Estimates for ideal, clean interfaces

## scandium digermanide (010) (Cmcm) grown on dicalcium silicide (001) (Pnma)
estimated r²SCAN+rVV10 results
remark: this method failed a lab check: work of separation
work of separation: 1.7 J/m²

## niobium(110) (Im3̄m) grown on copper gallium diselenide (110) (I4̄2d)
estimated r²SCAN+rVV10 results
remark: this method failed a lab check: work of separation
work of separation: 2.5 J/m²

## hafnium carbide (100) (Fm3̄m) grown on dinickel silicide (001) (Pnma)
estimated r²SCAN+rVV10 results
work of separation: 2.9 J/m²

## SrTl(111) (Pm3̄m) grown on triiron aluminide (100) (Fm3̄m)
estimated r²SCAN+rVV10 results
work of separation: 1.9 J/m²